Calculated results with some random noise added

| crystal | space group | system | functional | remark | (-2/-3) thermodynamic transition level above the valence band edge [eV] |
|---|---|---|---|---|---|
| monoclinic HfO2 | P2_1/c, #14 | nearest-neighbor Nb_Hf–N_i pair | approximate DFT-HSE06 | Nb_Hf–N_i(-2) can rearrange into a lower defect; Nb_Hf–N_i(-3) can rearrange into a lower defect; Nb_Hf–N_i can rearrange into a lower defect | 4.33 |